Within an ML model of the study of a defect (r2SCAN, against HSE06's band edges), vanadium at the Cu position in Cu3PSe2S2 [Pmn2_1] (remark: further charges may be stable) is found to have a defect formation energy at mid-gap under the most favorable growth conditions of 2.4 eV.

A vacancy on the Se sublattice (VSe) in NaLiMnSe2 [P3m1] (in the growth environment that most promotes this defect) was studied in ML-r2SCAN+rVV10 with HSE06 band edges (remark: further charges may be stable), where its defect formation energy E^f for a mid-gap Fermi level equals 1.8 eV.

Within ML-r2SCAN with HSE06 band edges, K at the Ba position (KBa) in BaHfSi3O9 [P-6c2] (in the growth environment that most promotes this defect) (remark: further charges may be stable) is found to have a defect formation energy E^f for a mid-gap Fermi level of -0.2 eV.

Within ML-r2SCAN with HSE06 band edges, Pb at the Bi position (Pb_Bi) in V2BiBO8 [Imm2] (in the growth environment that most promotes this defect) (remark: further charges may be stable) is found to have a defect formation energy E^f for a mid-gap Fermi level of 0.5 eV.

Al at the Mg position (AlMg) in SrMgB2O5 [P2_1/c] (in the growth environment that most promotes this defect) was studied in ML-r2SCAN with HSE06 band edges (remark: further charges may be stable), where its defect formation energy E^f for a mid-gap Fermi level equals -0.2 eV.

Zn at the Ga position (ZnGa) in Mg2GaSbN4 [Pmn2_1] was studied in an ML model of the study of a defect (r2SCAN, against HSE06's band edges) (remark: further charges may be stable), where its defect formation energy at mid-gap under the most favorable growth conditions equals 1.5 eV.

N at the S position (NS) in zirconium disulfide [P-3m1] (in the growth environment that most promotes this defect) was studied in ML-r2SCAN+rVV10 with HSE06 band edges (remark: further charges may be stable), where its defect formation energy E^f for a mid-gap Fermi level equals 1.2 eV.

As on the B site (AsB) in Ba3(BO3)As [P6_3/mmc] (in the growth environment that most promotes this defect) was studied in ML-r2SCAN with HSE06 band edges (remark: further charges may be stable), where its defect formation energy E^f for a mid-gap Fermi level equals 1.3 eV.

Within ML-r2SCAN with HSE06 band edges, Sn at the Zr position (SnZr) in zirconium silicate [I4_1/a] (in the growth environment that most promotes this defect) (remark: further charges may be stable) is found to have a defect formation energy E^f for a mid-gap Fermi level of 1.1 eV.

Within ML-r2SCAN with HSE06 band edges, C at the O position (CO) in Ba3In2O6 [I4/mmm] (in the growth environment that most promotes this defect) (remark: further charges may be stable) is found to have a defect formation energy E^f for a mid-gap Fermi level of 3.1 eV.

Mn at the Ti position (MnTi) in titanium dioxide [Pbca] was studied in an ML model of the study of a defect (r2SCAN, against HSE06's band edges) (remark: further charges may be stable), where its defect formation energy at mid-gap under the most favorable growth conditions equals 0.1 eV.

Sb at the Ti position (SbTi) in barium orthotitanate [I4_1/a] (in the growth environment that most promotes this defect) was studied in ML-r2SCAN with HSE06 band edges (remark: further charges may be stable), where its defect formation energy E^f for a mid-gap Fermi level equals 0.2 eV.

Within an ML model of the study of a defect (r2SCAN, against HSE06's band edges), interstitial Li in MgAl2GeN4 [I-42m] (remark: further charges may be stable) is found to have a defect formation energy at mid-gap under the most favorable growth conditions of 1.2 eV.

Within an ML model of the study of a defect (r2SCAN, against HSE06's band edges), the Bi self-interstitial (Bi_i) in beta-bismuth tantalate (remark: further charges may be stable) is found to have a defect formation energy at mid-gap under the most favorable growth conditions of 3.0 eV.

The I interstitial (I_i) in SnGe2O6 [C2/c] was studied in an ML model of the study of a defect (r2SCAN, against HSE06's band edges) (remark: further charges may be stable), where its defect formation energy at mid-gap under the most favorable growth conditions equals 3.2 eV.

Within an ML model of the study of a defect (r2SCAN, against HSE06's band edges, with one trapped carrier's self-interaction removed), the H interstitial (H_i) in K2Cu2HfTe4 [P4_2/mcm] (remark: further charges may be stable) is found to have a defect formation energy at mid-gap under the most favorable growth conditions of 1.8 eV.